compound, theory, remark, work of separation [J/m²]
hexagonal Zr5Ge3 (10-10)/orthorhombic TiSi (210), ML-r2SCAN+rVV10, this method failed a lab check, 3.2
face-centered cubic Pt (110)/orthorhombic SrCO3 (101), ML-r2SCAN+rVV10, this method failed a lab check, 0.9